# A fitted model's guesses for known or invented materials (not first-principles results)

ML-r²SCAN+rVV10 with HSE06 band edges run on P63/mmc AuSn(10-11) on I4mm BaSrTi2O6(110) [perovskite (100)] (remark: this method failed a lab check) finished: n-type Schottky barrier height = 0.23 eV
ML-r²SCAN+rVV10 with HSE06 band edges run on P4/nmm ZrSiSe(001) on P-1 Mg2V2O7(001) (remark: this method failed a lab check) finished: n-type Schottky barrier height = 0.69 eV
ML-r²SCAN+rVV10 with HSE06 band edges run on Pd (100) contact to Bi2TeO5 (100) (remark: this method failed a lab check) finished: n-type Schottky barrier height = 1.27 eV
ML-r²SCAN+rVV10 with HSE06 band edges run on Fm-3m Pt(100) on Fd-3m C(110) (remark: this method failed a lab check) finished: n-type Schottky barrier height = 4.12 eV
ML-r²SCAN+rVV10 with HSE06 band edges run on Ti (0001) contact to AlInN2 (010) [wurtzite (10-10)] (remark: this method failed a lab check) finished: n-type Schottky barrier height = 0.44 eV
ML-r²SCAN+rVV10 with HSE06 band edges run on P4/nmm TaMoN(001) on R-3m KErTe2(10-14) (remark: this method failed a lab check; 4f levels left out) finished: n-type Schottky barrier height = 0.31 eV
ML-r²SCAN+rVV10 with HSE06 band edges run on body-centered cubic W (110) contact to Bi2TeO6 (010) (remark: this method failed a lab check) finished: n-type Schottky barrier height = 0.25 eV
ML-r²SCAN+rVV10 with HSE06 band edges run on NdSe (100) contact to Bi2Se3 (0001) (remark: this method failed a lab check; 4f levels left out) finished: n-type Schottky barrier height = -0.99 eV
ML-r²SCAN+rVV10 with HSE06 band edges run on AuSn (10-11) contact to CaNb2O6 (110) (remark: this method failed a lab check) finished: n-type Schottky barrier height = 1.27 eV
ML-r²SCAN+rVV10 with HSE06 band edges run on CoSn2 (110) contact to Nb2O5 (100) (remark: this method failed a lab check) finished: n-type Schottky barrier height = 0.31 eV
ML-r²SCAN+rVV10 with HSE06 band edges run on TiN (100) contact to RuS2 (100) (remark: this method failed a lab check) finished: n-type Schottky barrier height = 0.04 eV
ML-r²SCAN+rVV10 with HSE06 band edges run on PdCu3 (100) contact to Sr2ZnN2 (001) (remark: this method failed a lab check) finished: n-type Schottky barrier height = 0.85 eV
ML-r²SCAN+rVV10 with HSE06 band edges run on P63/mmc Mg(0001) on Pnma BaH2(100) (remark: this method failed a lab check) finished: n-type Schottky barrier height = 1.14 eV
ML-r²SCAN+rVV10 with HSE06 band edges run on P-6m2 MoC(11-20) on Pnma InSbS3(001) (remark: this method failed a lab check) finished: n-type Schottky barrier height = 0.54 eV
ML-r²SCAN+rVV10 with HSE06 band edges run on TiGe2 (111) contact to ZnAs2 (010) (remark: this method failed a lab check) finished: n-type Schottky barrier height = 0.51 eV
ML-r²SCAN+rVV10 with HSE06 band edges run on VB (010) contact to NiSi3P4 (100) (remark: this method failed a lab check) finished: n-type Schottky barrier height = 0.54 eV